# A fitted model's guesses for materials that may not exist

Formula  Symmetry  System  Functional  Result
MgGaCuP2  I-4m2  -  ML-DFT-r2SCAN  resistivity times mean free path along worst axis 238 ×10⁻¹⁶ Ω m²
SrCo2(AsO4)2  P-1, No. 2  -  ML-r2SCAN+U  distance to the next valence band of its spin 0.013 eV
La6ZrGe2S14  P3  (01-11) surface, from the bulk band edges  ML-DFT-r2SCAN  electron affinity 3.23 eV
ZrNi2Sn2  P4/nmm  -  ML-DFT-r2SCAN  interband ε2 (1.5 eV) 23.1
Tb2CeScN4  P2/m, No. 10  -  ML-DFT-r2SCAN  unscreened plasma energy of free electrons 2.80 eV
TaNb5C6  C2/m, No. 12  -  ML-DFT-r2SCAN  volume 11.1 Å³/atom
SrSnBi  Cmcm, No. 63  -  ML-r2SCAN+rVV10  plasmonic quality −ε1/ε2 at 633 nm 0.57
Sc3Ag12I19O  Cmmm, No. 65  -  ML-DFT-r2SCAN  ionic permittivity 4.41
C28H22Cd3O20P4  P-1  -  ML-DFT-HSE06  predicted least direct gap 4.46 eV
In4WRh3  P4/mmm, No. 123  -  ML-DFT-r2SCAN  reflectance (633 nm) 53.9 %
YNi3CuHf  P2/m, No. 10  -  ML-DFT-r2SCAN  unscreened plasma energy of free electrons 3.67 eV
BaSrTiH8  C2, No. 5  -  ML-DFT-r2SCAN  r2SCAN gap without the coupling 2.12 eV